Estimates for ideal, clean interfaces

Within surrogate r2SCAN+rVV10, cubic FeCo (110)/hexagonal PtSn (10-11) is found to have a work of separation (WoS) of 3.16 J/m2.

rock salt-structured TaN (001) covered by Pt (111) was studied in surrogate r2SCAN+rVV10 (remark: this method has passed no lab check, and failed one on pairs that react), where its interfacial cleavage energy equals 4.34 J/m2.

tetragonal Si3Ge (110) [diamond structure (100)]/cubic GaAs (110) was studied in surrogate r2SCAN+rVV10, where its work of separation (WoS) equals 1.39 J/m2.

bcc Li (100)/PbFCl-type BaHBr (001) was studied in surrogate r2SCAN+rVV10 (remark: this method failed a lab check: work of separation), where its work of separation (WoS) equals 0.24 J/m2.